Estimates for ideal, clean interfaces

ML-r²SCAN+rVV10 run on Al(110) [Fm-3m]/FeNi₃(110) [Pm-3m] interface finished: work of separation = 4.4 J/m²
ML-r²SCAN+rVV10 run on P4/nmm SnO(001) on Fd-3m ZnRh2O4(100) finished: work of separation = 1.4 J/m²
ML-r²SCAN+rVV10 run on CuTe(001) [Pmmn]/Nb(110) [Im-3m] interface finished: work of separation = 2.1 J/m²
ML-r²SCAN+rVV10 run on W₅Si₃(101) [I4/mcm]/TiGa₃(101) [I4/mmm] interface finished: work of separation = 4.2 J/m²
ML-r²SCAN+rVV10 run on Y₂BiO₂(001) [I4/mmm]/IrAs₃(100) [Im-3] interface (remark: this method failed a lab check: work of separation) finished: work of separation = 2.6 J/m²
ML-r²SCAN+rVV10 run on I41/amd Sn(100) on P63/mcm Zr5Ge3(10-10) finished: work of separation = 2.5 J/m²
ML-r²SCAN+rVV10 run on N-terminated δ-MoN-type MoN(11−20) with a Pt₃Sn(111) overlayer (remark: this method has passed no lab check, and failed one on pairs that react) finished: work of separation = 1.4 J/m²
ML-r²SCAN+rVV10 run on Cd₂GeAs₄(001) [Pnma]/HfO₂(100) [Pca2₁] interface finished: work of separation = 0.6 J/m²